Estimates, from a fitted model

Table. ML-estimated fundamental gap [eV].
Co0.99Zn0.01Ta2O5.85N0.1 is 3.09
K2Zn3SiP4 is 1.82
RbInTe2.94Sb0.06O8 is 3.90
BiNbBr3 is 0.67
SrCu0.9Ni0.1O2 is 1.31
LiYb2Ag2SbSe6 is 1.02
GeKPrS4 is 3.16
CsPbI0.94Br2.06 is 2.21